ML-r2SCAN+rVV10 gives orthorhombic BeCdTe2 (space group Pmc21) an electron band mass of 0.4 mₑ.
ML-r2SCAN+rVV10 predicts that amorphous Ta0.89Ba0.11O2.34 (remark: a learned potential made the glass) has a formation energy relative to the pure elements of -3.1 eV/atom.
ML-r2SCAN with HSE06 band edges predicts that a film of TaPd3 on SiGe(100) (remark: this method failed a lab check) has an n-SBH of 0.7 eV.
ML-DFT-r2SCAN gives triclinic Zn3TlNa3GeH3Se6 (space group P-1) a shear modulus of elasticity of 11 GPa.
ML-r2SCAN+rVV10 predicts that Zn(0001) on In2O3(110) (bixbyite structure) (remark: this method failed a lab check) has a W_sep of 1.2 J m-2.
ML-DFT-r2SCAN predicts that monoclinic Cu3TiSc2RaSe6O21 (space group P21/c) has a bulk modulus B of 57 GPa.
ML-HSE06+SOC predicts that Al0.25Ga0.75N/Mg0.0625Zn0.9375O on Mg0.3125Zn0.6875O(0001) (remark: this method failed a lab check) has a conduction band offset of Mg0.0625Zn0.9375O with respect to Al0.25Ga0.75N of -0.5 eV.
ML-DFT-r2SCAN predicts that the manganese–titanium anti-site defect pair in rhombohedral MnTiN2 (space group R-3m) (charge: 0) has a site-exchange energy for two neighboring atoms of 0.5 eV.